Surrogate-model predictions

hexagonal Co(10-11)/hexagonal NbB$_2$(10-11) stack; ML-r2SCAN+rVV10; work of interfacial separation: 3.79 J m-2
tetragonal WSi$_2$(001)/rhombohedral KTbS$_2$(10-11) stack; ML-r2SCAN+rVV10 (remark: this method failed a lab check: work of separation); work of interfacial separation: 0.83 J m-2